Machine-learning estimates, not calculations

surrogate r2SCAN+rVV10 predicts that a film of cubic Pd₃Sn(100) on monoclinic Ni₃Sn₄(201̄) has an ideal work of separation of 3.07 J/m^2.
surrogate r2SCAN+rVV10 gives a film of tetragonal SnO₂(101) on orthorhombic NdBO₃(011) an ideal work of separation of 1.42 J/m^2.
surrogate r2SCAN+rVV10 predicts that a film of tetragonal TiAl(001) on cubic Ca₃BiN(100) (remark: this method failed a lab check: work of separation) has an ideal work of separation of 1.86 J/m^2.
surrogate r2SCAN+rVV10 gives Ga-terminated Ti₂GaC(0001) with a NiAl(110) overlayer (remark: this method has passed no lab check, and failed one on pairs that react) an ideal work of separation of 2.75 J/m^2.
surrogate r2SCAN+rVV10 predicts that a film of t-HfO₂(100) on trigonal GeO₂(101̄1) has an ideal work of separation of 2.38 J/m^2.
surrogate r2SCAN+rVV10 gives a film of tetragonal Nb₅Si₃(100) on β-Mn-type Mo₃Al₂C(100) an ideal work of separation of 4.29 J/m^2.
surrogate r2SCAN+rVV10 gives R-3 CaSnO3(0001) on P3121 GeO2(10-10) an ideal work of separation of 1.53 J/m^2.
surrogate r2SCAN+rVV10 gives a film of cubic BaMoO₃(100) on cubic GaN(100) (remark: this method failed a lab check: work of separation) an ideal work of separation of 3.05 J/m^2.
surrogate r2SCAN+rVV10 predicts that a film of monoclinic Pt₅Se₄(001) on rhombohedral SrNiF₆(101̄0) (remark: this method failed a lab check: work of separation) has an ideal work of separation of 0.54 J/m^2.
surrogate r2SCAN+rVV10 predicts that a film of tetragonal Zr₃Te(101) on hexagonal Zr(0001) has an ideal work of separation of 2.96 J/m^2.
surrogate r2SCAN+rVV10 gives a film of hexagonal Al₅C₃N(0001) on cubic C(111) an ideal work of separation of 2.33 J/m^2.
surrogate r2SCAN+rVV10 gives a film of bcc Cr(110) on hexagonal Ru₂B₃(101̄0) an ideal work of separation of 5.06 J/m^2.